Machine-learning estimates, not calculations

Crystal	Symmetry	Case	Functional	Migration barrier [eV]
titanium dioxide (TiO₂)	I4₁/amd	interstitial In (Inᵢ) diffusion, anatase, q = +1	ML-predicted r²SCAN	0.89
HfO2	Pca21	vanadium migration by the interstitial mechanism, polar orthorhombic, charge +3	surrogate r²SCAN	2.47
calcium fluoride (CaF₂)	Fm3̄m	interstitial Cu (Cuᵢ) diffusion, fluorite-type, q = 0	ML-HSE06	1.17
ZnTe	F-43m	I migration by the vacancy mechanism, zinc-blende, on Te's site, paired with a vacancy of Te, charge +3	ML-estimated HSE06	1.52
beryllium oxide (BeO)	P6₃mc	interstitial Ru (Ruᵢ) diffusion, wurtzite, q = 0	surrogate r²SCAN	1.06
aluminum arsenide (AlAs)	-	interstitial N (Nᵢ) diffusion, q = +1	surrogate r²SCAN	1.62
titanium nitride (TiN)	-	vacancy-mediated Y diffusion on the Ti sublattice	surrogate r²SCAN	4.08
ZnS	F-43m	As migration by the interstitial mechanism, zinc-blende, charge +3	surrogate r²SCAN	1.34